Read every value below as a machine-learned estimate of what the stated method would give, not as a calculation or measurement. Some random noise has been added.

The ML-r2SCAN result for the segregation energy (dopant energy at the best interface site minus that inside the semiconductor) of the Ru interstitial at the interface of Si (100) with an overlayer of a-HfTiO4 (remark: an idealized interface; a learned potential made the glass) is about -0.2 eV.
With the ML-HSE06 functional, the association energy for neutral pair from neutral constituents (positive if bound) for a nearest-neighbor N_O–Co_Y pair in C-type Y2O3 works out to about 0.9 eV.
Our ML-HSE06 estimate of the complex binding energy for neutral pair from neutral constituents (positive = bound) for a complex of substitutional Co on the Sc site and substitutional Ge on the Sc site in cubic scandium oxide is 0.2 eV.
Density functional theory with ML-HSE06 puts the total binding energy (neutral cluster relative to all its separate neutral parts, positive if bound) for the InSn3V complex in Si-I at 4.3 eV.
Property: complex binding energy (neutral pair from neutral constituents, positive = bound); system: a vacancy of O next to interstitial vanadium in hexagonal La2O3 (P-3m1); ML-HSE06 value: about 1.39 eV.
In the case of an overlayer of Ir (001) on NaF (001) (rock salt type) with a sheet density of 1.2e15 Al atoms per cm² at the buried interface (remark: not checked against measurements), the relaxed work of separation (cost per unit area of detaching the film, with the impurity on the more favourable face) from ML-r2SCAN is about 0.3 J/m^2.
This section concerns Au (111)/Ta-terminated Ta2N (0001) (ε-Fe2N type) with 8.3e14 O atoms per square centimetre between film and substrate (remark: this method has passed no lab check, and failed one on pairs that react), whose relaxed adhesion energy (work per area to split the interface, minimized over which surface keeps the impurity) in ML-r2SCAN+rVV10 is 1.1 J/m^2.
Within the ML-r2SCAN+rVV10 approximation, the relaxed separation work for Ir (001) in contact with Ta2O5 (110) (B-type pentoxide type) across an interface containing 2.7e14 atoms/cm² of B (remark: this method failed a lab check: a work of adhesion's change between two substrates) takes the value 1.6 J/m^2.
Note on interstitial F at the boundary between Si (110) and a film of WB (relaxed from COD 9008954) (remark: an idealized interface): dopant segregation energy (positive if the dopant prefers the semiconductor interior to every interface site) with ML-r2SCAN is -2.0 eV.
For the Cl interstitial where Yb meets Si (100) (remark: an idealized interface), ML-r2SCAN gives the segregation energy (energy change on moving the dopant from inside the semiconductor to its most stable interface site) as -6.9 eV.
The ML-r2SCAN+rVV10 data give the interfacial work of separation (both surfaces relaxed, impurity retained by the one that binds it more strongly) for the interface between NiAl (110) and YB2 (10-11) (aluminium diboride type) containing Al at 6.3 atoms per nm² (remark: this method has passed no lab check, and failed one on pairs that react) as 2.3 J/m^2.
The entry for an indium atom occupying a hafnium lattice site next to an iron atom occupying a hafnium lattice site in ordered Hf0.5Zr0.5O2 (Pc, monoclinic, modeled as an ordered alloy) records the ML-HSE06 binding energy (positive if they attract) (between neutral defects) as about 1.0 eV.
Within ML-HSE06, the pair binding energy (energy cost of separating the pair) for neutral defects for Si on O's site next to interstitial W in α-Al2O3 (R-3c) comes to about 5.18 eV.
With exchange and correlation described by ML-r2SCAN, the relaxed separation work for the Rh (001)/Ti2N (111) (anti-rutile type) stack with 2.3e14 P atoms per square centimetre between the layers (remark: not checked against measurements) is 3.39 J/m^2.
